Estimated by a model fitted to DFT

Within ML-r2SCAN+rVV10, tetragonal Zr<sub>2</sub>Si(001) on a cubic TiW(100) [bcc (100)] substrate is found to have a work per unit area to separate the interface into two free surfaces of 4.61 J/m2.

hexagonal BN(0001) on an orthorhombic P(010) substrate was studied in ML-r2SCAN+rVV10, where its work per unit area to separate the interface into two free surfaces equals 0.33 J/m2.

Within ML-r2SCAN+rVV10, tetragonal Ta<sub>3</sub>B<sub>2</sub>(110) on a trigonal BaMg<sub>2</sub>Bi<sub>2</sub>(0001) substrate (remark: this method failed a lab check: work of separation) is found to have a work per unit area to separate the interface into two free surfaces of 1.85 J/m2.

hexagonal ScTe(10-10) on a 1T-PdTe<sub>2</sub>(0001) substrate was studied in ML-r2SCAN+rVV10, where its work per unit area to separate the interface into two free surfaces equals 0.67 J/m2.

Within ML-r2SCAN+rVV10, cubic NbO(100) on a β-PbF<sub>2</sub>(111) substrate (remark: this method failed a lab check: work of separation) is found to have a work per unit area to separate the interface into two free surfaces of 1.54 J/m2.

Within ML-r2SCAN+rVV10, Fd-3m TiW(110) [bcc (110)] on P-62m CaP(10-10) (remark: this method failed a lab check: work of separation) is found to have a work per unit area to separate the interface into two free surfaces of 2.73 J/m2.

P63/mmc Hf2S(10-12) on Fm-3m Au(100) was studied in ML-r2SCAN+rVV10, where its work per unit area to separate the interface into two free surfaces equals 3.67 J/m2.

C15 MgCu<sub>2</sub>(100) on a tetragonal NbP(001) substrate was studied in ML-r2SCAN+rVV10, where its work per unit area to separate the interface into two free surfaces equals 3.58 J/m2.

bcc Li(110) on a hexagonal Pd<sub>2</sub>Si(10-10) substrate was studied in ML-r2SCAN+rVV10, where its work per unit area to separate the interface into two free surfaces equals 2.38 J/m2.

Within ML-r2SCAN+rVV10, cubic Ti<sub>2</sub>C(111) on a cubic CsBr(110) substrate (remark: this method failed a lab check: work of separation) is found to have a work per unit area to separate the interface into two free surfaces of 0.71 J/m2.

bcc Li(110) on a cubic NiMnSb(110) substrate was studied in ML-r2SCAN+rVV10, where its work per unit area to separate the interface into two free surfaces equals 1.86 J/m2.

Within ML-r2SCAN+rVV10, cubic HfC(100) on a cubic Li<sub>2</sub>Te(111) substrate (remark: this method failed a lab check: work of separation) is found to have a work per unit area to separate the interface into two free surfaces of 0.54 J/m2.

Within ML-r2SCAN+rVV10, hexagonal AuSn(0001) on a MoSi2-type TaNi<sub>2</sub>(110) substrate is found to have a work per unit area to separate the interface into two free surfaces of 2.55 J/m2.

cubic SrHg(100) on a monoclinic Ba<sub>2</sub>Bi<sub>2</sub>O<sub>5</sub>(100) substrate was studied in ML-r2SCAN+rVV10 (remark: this method failed a lab check: work of separation), where its work per unit area to separate the interface into two free surfaces equals 1.33 J/m2.

hcp Os(0001) on a hexagonal ScTe(10-10) substrate was studied in ML-r2SCAN+rVV10, where its work per unit area to separate the interface into two free surfaces equals 1.74 J/m2.

hexagonal Ni<sub>3</sub>N(10-11) on an orthorhombic SrZnO<sub>2</sub>(001) substrate was studied in ML-r2SCAN+rVV10 (remark: this method failed a lab check: work of separation), where its work per unit area to separate the interface into two free surfaces equals 1.92 J/m2.

the Ca-terminated CaTiO<sub>3</sub>(010)–Y(0001) interface was studied in ML-r2SCAN+rVV10 (remark: this method failed a lab check: a work of adhesion's change between two substrates), where its reversible work per unit area to separate the interface into two free surfaces equals 1.46 J/m2.

Within ML-r2SCAN+rVV10, β-BeO<sub>2</sub>H<sub>2</sub>(001) on an orthorhombic GeS(100) substrate is found to have a work per unit area to separate the interface into two free surfaces of 0.33 J/m2.

hexagonal MnAs(10-10) on an antifluorite Na<sub>2</sub>O(111) substrate was studied in ML-r2SCAN+rVV10 (remark: this method failed a lab check: work of separation), where its work per unit area to separate the interface into two free surfaces equals 0.46 J/m2.

Fm-3m LaS(100) on Pnma Ir2Si(001) was studied in ML-r2SCAN+rVV10, where its work per unit area to separate the interface into two free surfaces equals 2.86 J/m2.

Within ML-r2SCAN+rVV10, Fm-3m ZrC(100) on P42/mnm MgTa2O6(100) (remark: this method failed a lab check: work of separation) is found to have a work per unit area to separate the interface into two free surfaces of 0.76 J/m2.

rhombohedral Ni<sub>3</sub>S<sub>2</sub>(10-11) on an orthorhombic SrSnO<sub>3</sub>(001) substrate was studied in ML-r2SCAN+rVV10 (remark: this method failed a lab check: work of separation), where its work per unit area to separate the interface into two free surfaces equals 0.86 J/m2.

Within ML-r2SCAN+rVV10, orthorhombic MoP<sub>2</sub>(010) on a cubic MgSe(100) substrate (remark: this method failed a lab check: work of separation) is found to have a work per unit area to separate the interface into two free surfaces of 0.34 J/m2.

Within ML-r2SCAN+rVV10, tetragonal Mo<sub>2</sub>B(101) on a tetragonal LaOF(101) substrate (remark: this method failed a lab check: work of separation) is found to have a work per unit area to separate the interface into two free surfaces of 1.48 J/m2.